Th7Te12 [#174], neutral V_Te defect / ML-r2SCAN+rVV10 / total magnetic moment difference (cell with one vacancy minus perfect cell) 0.00 μ_B
NaBiSe2 [I41/amd] / ML-r2SCAN, of the electrons alone, at long wavelengths / Δn 1.37
BaSrMgIr [R3m] / ML-r2SCAN+rVV10 / atomization energy per atom 3.6 eV/atom
RbHoSe2 [#166], at T = 300 K / ML-r2SCAN+rVV10 / median mean free path of heat-carrying phonons 19 nm
Sr2La2Al9Si [#25] / ML-DFT (r2SCAN) / reflectance (λ = 550 nm) 57 %
MnGeW2O8 [#60] / ML-DFT (r2SCAN) / atomization energy per atom 5.9 eV/atom
Pm-3m Ti3AlC(100) on Cmcm Y3Ge4(001) / ML-r2SCAN+rVV10 / contact potential difference Φ(Ti3AlC) − Φ(Y3Ge4) 0.6 eV
Sr2AcCu2GaO7 [#46] / ML-DFT (r2SCAN) / stiffness matrix element C13 74 GPa
YHf2Ca9 [#123] / ML-DFT (r2SCAN) / stiffness matrix element C66 21 GPa
Be4TeO7 [#216] / ML-DFT (r2SCAN) / total magnetic moment per atom 0.00 μ_B/atom
Ca3SbY2Se6 [#12] / ML-r2SCAN+rVV10 / optical dielectric constant (real part, 633 nm) 5
La15Sc6Ga9Pd10 [P4/m], (121) surface / ML-DFT (r2SCAN) / mean in-plane tensile surface stress 0.8 N/m